Surrogate-model predictions

ML-r²SCAN+rVV10 run on film of tetragonal CoSn2(101) on tetragonal Ba2ZnN2(001) (remark: this method failed a lab check: work of separation) finished: ideal work of separation (W_sep) = 1 J/m²
ML-r²SCAN+rVV10 run on film of tetragonal TaMoN(001) on orthorhombic Hf3AlN(001) finished: ideal work of separation (W_sep) = 2.7 J/m²